{"compound": "Fe(110) bonded to rutile-type SnO₂(101)", "method": "ML-r²SCAN+rVV10", "remark": "this method failed a lab check", "work of separation [J/m²]": 3.0}
{"compound": "C₂₀H₁₆Cl₂O₄Te₂", "space_group": "No. 2", "method": "ML-r²SCAN+rVV10", "hole mass [m_e]": 4}
{"compound": "K2ScUSe4", "space_group": "P2/m", "method": "ML-r²SCAN+rVV10", "shear modulus [GPa]": 27}
{"compound": "HgGa₂SeS₃", "space_group": "No. 1", "system": "neutral vacancy on the sulfur sublattice, S-rich growth conditions", "method": "ML-DFT-r2SCAN", "formation energy [eV]": 2.0}
{"compound": "Pd(001) bonded to Ta-terminated TaN(0001) (ε-TaN type)", "method": "ML-r²SCAN+rVV10", "remark": "this method failed a lab check", "work of separation [J/m²]": 5.9}
{"compound": "Fd-3m LiGa(100) on Fm-3m Al(100)", "method": "ML-r²SCAN+rVV10", "remark": "this method failed a lab check", "work of separation [J/m²]": 1.6}
{"compound": "Ga₀.₁₂₅In₀.₈₇₅P/Al₀.₆₂₅Ga₀.₃₇₅As₀.₆₂₅Sb₀.₃₇₅ heterojunction (substrate: In₀.₈₇₅Al₀.₁₂₅As(001))", "method": "ML-HSE06 + spin-orbit coupling", "remark": "this method failed a lab check", "electron barrier from the first layer into the second [eV]": 0.6}
{"compound": "Gd₇Fe₂Te₂", "space_group": "No. 44", "system": "(011) facet", "method": "ML-DFT-r2SCAN", "adsorption energy of CO by r2SCAN [eV]": -2.6}
{"compound": "Mg₁₆PtAl₁₂", "space_group": "No. 8", "method": "ML-DFT-r2SCAN", "formation energy [eV/atom]": -0.1}
{"compound": "LiCdSBr", "space_group": "No. 156", "method": "ML-DD-RSH-CAM with spin-orbit coupling", "estimated band gap [eV]": 4.2}
{"compound": "Si₀.₇₅Ge₀.₂₁₈₇₅Sn₀.₀₃₁₂₅/Si heterojunction (substrate: Si₀.₅₆₂₅Ge₀.₄₃₇₅(001))", "method": "ML-HSE06 + spin-orbit coupling", "remark": "this method failed a lab check", "electron barrier from the first layer into the second [eV]": -0.3}
{"compound": "Mg2VN3", "space_group": "Cmc21", "system": "Li on Mg's site", "method": "ML-r²SCAN with HSE06 band edges", "remark": "further charges may be stable", "transition level above valence band (0/-1) [eV]": 0.5}